This document contains no calculations or measurements, only machine-learned estimates of what each named method would give. Some random noise has been added.

With the estimated r2SCAN+rVV10 functional, the work of separation (relaxed, with the impurity staying on whichever surface gives the lower energy) for the CuAu(101)/NaF(001) (rock salt structure) stack with a sheet density of 6.4e14 H atoms per cm² between the layers (remark: this method failed a lab check: a work of adhesion's change between two substrates) works out to about 0.4 J/m².
For the separation energy per unit area (after relaxation, impurity kept on the side that minimizes the energy) for the Rh(111)/α-cristobalite-type SiO2(111) interface after the addition of 1.1e15 B atoms per square centimetre (remark: this method failed a lab check: a work of adhesion's change between two substrates), the estimated r2SCAN+rVV10 value is 1.35 J/m2.
The value we adopt for the estimated r2SCAN+rVV10 relaxed interfacial work of separation of the Os(0001)/anti-CdI2-type Ta2C(01-12) boundary decorated with 0.43 ML of Mn (remark: this method has passed no lab check, and failed one on pairs that react) is 4.8 J/m2.
As for the interface between Cu(111) and SrO-ended cubic perovskite-type SrTiO3(001) containing a sheet density of 9.2e14 F atoms per cm² (remark: not checked against measurements), the work of separation (relaxed separated slabs minus the joined interface, per unit area, with the impurity on its preferred side) with estimated r2SCAN comes out at 1.0 J/m².
The entry for an interface holding 0.40 ML of N between Re(0001) and Pb-ended PbTiO3(100) (tetragonal perovskite structure) (remark: not checked against measurements) records the estimated r2SCAN impurity-modified work of separation as 0.4 J/m².
Going by estimated r2SCAN+rVV10, the work of separation after relaxation for Cu(001) on pseudobrookite-type Ta3N5(110) with 7.1 atoms of C per square nanometre trapped beneath the film (remark: this method failed its lab check) should be 1.1 J/m2.
Note on the Pt(111)/O-ended delafossite-type PtCoO2(0001) interface with Cl at a coverage of 0.14 ML (remark: not checked against measurements): relaxed separation work (lower of the values for leaving the impurity on the film or on the substrate) with estimated r2SCAN is about 0.7 J/m2.
The impurity-modified work of separation for Ru(0001) on HfO2(001) (baddeleyite structure) with 11.4 atoms of Cl per square nanometre between them (remark: not checked against measurements), according to estimated r2SCAN, is 0.2 J/m².
Using estimated r2SCAN+rVV10, we find that the relaxed work of adhesion for a layer of Cu(001) on a substrate of pseudobrookite-type Ta3N5(110) with S at a coverage of 2/3 ML sandwiched between them (remark: this method failed its lab check) is 0.79 J/m2.
For the impurity-modified work of separation for Pd(111) on BaO-ended cubic perovskite-type BaSnO3(001) with Si impurities at 7.9e14 cm⁻² trapped beneath the film (remark: not checked against measurements), the estimated r2SCAN value is 1.6 J/m².
According to estimated r2SCAN, the relaxed interfacial work of separation for MgGa2O4(001) (spinel structure) coated with Ru(0001), with 4.3 atoms of H per square nanometre at the boundary (remark: not checked against measurements) equals 0.4 J/m2.
